crystal  method  remark  electron barrier from the first layer into the second [eV]
SiGe (Ge content 28.125%)/Si0.375Ge0.5625Sn0.0625 heterojunction on a (001) Si0.5Ge0.5 substrate  ML-HSE06+SOC  this method failed a lab check  0.27
InGaAs (In content 31.25%)/In0.375Al0.4375Ga0.1875P heterojunction on a (001) In0.25Al0.75P substrate  ML-HSE06+SOC  this method failed a lab check  0.35
InGaAs (In content 31.25%)/Al0.75Ga0.25As0.5P0.5 heterojunction on a (001) GaSb substrate  ML-HSE06+SOC  this method failed a lab check  0.53
InP0.4375Sb0.5625/InAs0.0625P0.9375 on In0.375Ga0.625Sb(001)  ML-HSE06+SOC  this method failed a lab check  -0.09
GaSb/Cd0.875Mg0.125Se0.1875Te0.8125 heterojunction on a (001) CdTe substrate  ML-HSE06+SOC  this method failed a lab check  0.29
InGaAs (In content 81.25%)/InGaP (In content 68.75%) heterojunction on a (110) GaAs substrate  ML-HSE06+SOC  this method failed a lab check  0.52
In0.0625Al0.9375As0.625P0.375/HgMgS (Hg content 56.25%) heterojunction on a (001) GaSb substrate  ML-HSE06+SOC  this method failed a lab check  -0.59
In0.5625Ga0.4375As/In0.5Al0.5As0.75P0.25 on GaAs(001)  ML-HSE06+SOC  this method failed a lab check  0.63
In0.125Al0.6875Ga0.1875N/InGaN (In content 6.25%) heterojunction on a (0001) AlN substrate  ML-HSE06+SOC  this method failed a lab check  -0.53
InGaAs (In content 75%)/In0.875Al0.0625Ga0.0625As heterojunction on a (001) GaSb substrate  ML-HSE06+SOC  this method failed a lab check  0.07
Al0.8125Ga0.1875As0.8125Sb0.1875/Al0.9375Ga0.0625As on In0.375Al0.625P(001)  ML-HSE06+SOC  this method failed a lab check  0.01
InGaAs (In content 87.5%)/Al0.5Ga0.5As0.5625Sb0.4375 heterojunction on a (001) InP substrate  ML-HSE06+SOC  this method failed a lab check  1.08
InGaN (In content 12.5%)/AlGaN (Al content 75%) heterojunction on a (10−10) Al0.4375Ga0.5625N substrate  ML-HSE06+SOC  this method failed a lab check  1.16
GaAs/In0.125Al0.5Ga0.375As heterojunction on a (001) GaAs substrate  ML-HSE06+SOC  this method failed a lab check  0.30
AlAsSb (Sb content 12.5%)/InAlP (In content 56.25%) heterojunction on a (001) Al0.9375Ga0.0625As substrate  ML-HSE06+SOC  this method failed a lab check  0.09
In0.5Al0.375Ga0.125P/AlGaAs (Al content 75%) heterojunction on a (001) AlP0.625Sb0.375 substrate  ML-HSE06+SOC  this method failed a lab check  0.06
ZnO/In0.1875Al0.8125N on Al0.375Ga0.625N(10−10)  ML-HSE06+SOC  this method failed a lab check  0.61
Si0.875Ge0.03125Sn0.09375/SiGe (Ge content 6.25%) heterojunction on a (001) Si0.40625Ge0.59375 substrate  ML-HSE06+SOC  this method failed a lab check  -0.20
In0.3125Ga0.6875As0.375Sb0.625/In0.6875Al0.3125As0.75Sb0.25 heterojunction on a (001) InAs substrate  ML-HSE06+SOC  this method failed a lab check  -0.01
InGaAs (In content 25%)/In0.5Ga0.5As0.75P0.25 heterojunction on a (001) GaAs substrate  ML-HSE06+SOC  this method failed a lab check  0.02
CdMgTe (Cd content 37.5%)/HgMgTe (Hg content 43.75%) heterojunction on a (001) InAs0.875P0.125 substrate  ML-HSE06+SOC  this method failed a lab check  -0.61
In0.25Ga0.75As0.1875Sb0.8125/In0.625Ga0.375As0.8125Sb0.1875 heterojunction on a (001) GaSb substrate  ML-HSE06+SOC  this method failed a lab check  -0.50
In0.875Ga0.125As0.125P0.875/ZnSe heterojunction on a (001) GaAs substrate  ML-HSE06+SOC  this method failed a lab check  0.35
In0.8125Al0.1875As0.5P0.5/InGaP (In content 62.5%) heterojunction on a (001) In0.1875Al0.8125As substrate  ML-HSE06+SOC  this method failed a lab check  0.12
In0.4375Ga0.5625P/In0.5Al0.4375Ga0.0625P on GaAs(001)  ML-HSE06+SOC  this method failed a lab check  -0.02
GaAs0.625Sb0.375/Al0.5Ga0.5As on InP(110)  ML-HSE06+SOC  this method failed a lab check  0.21
InAs/AlAsSb (Sb content 56.25%) heterojunction on a (110) InAs substrate  ML-HSE06+SOC  this method failed a lab check  1.22
SiGe (Ge content 62.5%)/SiGe (Ge content 18.75%) heterojunction on a (001) Si0.78125Ge0.21875 substrate  ML-HSE06+SOC  this method failed a lab check  -0.21
InGaAs (In content 31.25%)/AlGaAs (Al content 62.5%) heterojunction on a (001) GaAs substrate  ML-HSE06+SOC  this method failed a lab check  0.61
Si0.65625Ge0.3125Sn0.03125/SiGe (Ge content 12.5%) heterojunction on a (001) Si0.5Ge0.5 substrate  ML-HSE06+SOC  this method failed a lab check  -0.24
InAsP (P content 75%)/In0.9375Ga0.0625As0.8125P0.1875 heterojunction on a (001) InAs0.25P0.75 substrate  ML-HSE06+SOC  this method failed a lab check  -0.27
SiGe (Ge content 18.75%)/Ge heterojunction on a (001) Si0.0625Ge0.9375 substrate  ML-HSE06+SOC  this method failed a lab check  0.62